Estimated by a model fitted to DFT

Q: What does ML-r2SCAN+rVV10 give for C2/m NbTe2(20-1) on P-3m1 ZrSe2(0001) (remark: this method failed a lab check: work of separation)?
A: The work of separation is 0.4 J/m².